These calculated values have been blurred a little, so none is exact.

Estimated migration barrier (in all three dimensions) for migration of the O interstitial in zinc-blende boron arsenide (neutral charge state) (approximate HSE06): about 2.30 eV.
System: migration of the Hf interstitial in α-quartz silica (4+ charge state) (remark: r2SCAN's barrier changed by +0.37 eV from the smaller supercell to the larger, so it may not be converged in the cell's size); functional: approximate r²SCAN; migration barrier (along [0 0 1]): 1.2 eV.
Approximate HSE06 puts the migration barrier (along [1 -1 1]) for migration of the He interstitial in garnet YAG (neutral charge state) at about 1.03 eV.
Modelling Ar migration by the interstitial mechanism in WS2 (P63/mmc, bulk 2H, charge 0) (remark: r2SCAN's barrier changed by -0.38 eV from the smaller supercell to the larger, so it may not be converged in the cell's size) with approximate r²SCAN, one finds that the migration barrier (within the (0 0 1) plane) is 1.02 eV.
For $\mathrm{V_{B}}$-mediated $\mathrm{Zr_{B}}$ diffusion in zinc-blende boron nitride (2- charge state), the migration barrier (in all three dimensions) expected from approximate r²SCAN is about 5.8 eV.
